Estimates from a network trained on simulations for possibly hypothetical materials.

formula; space group; system; functional; remark; result
orthorhombic Ti₆Cu₅Sb; Cmmm, no. 65; -; ML-r2SCAN; -; estimated band gap 0.00 eV
orthorhombic KBa₃; Pnma, no. 62; -; ML-r2SCAN; without LO-TO splitting; top optical phonon 130 cm⁻¹
rhombohedral Li₄La₈Mg₆Ga₂Pd; R3̄m, no. 166; -; ML-r2SCAN, quasi-harmonic to first order; -; mean linear thermal expansion at 300 K by r2SCAN 16.5 10⁻⁶/K
In0.5625Al0.4375P/Si0.5Ge0.5 on GaAs(110); -; -; ML-HSE06 + SOC; this method failed a lab check; electron barrier from the first layer into the second -0.23 eV
YHfZr4GeNbO16; P2; (010) surface; ML-r2SCAN; -; surface energy 1.30 J/m²
Mg2PoSe; P3m1; Al on Mg's site; ML-DD-RSH-CAM; further charges may be stable; transition level above valence band (+1/0) 2.09 eV
orthorhombic Mg₆Pt; Cmcm, no. 63; (010) face; ML-r2SCAN; -; work function 3.51 eV
orthorhombic BaGa₅Mg₂; Immm, no. 71; -; ML-r2SCAN; -; shear modulus 31.6 GPa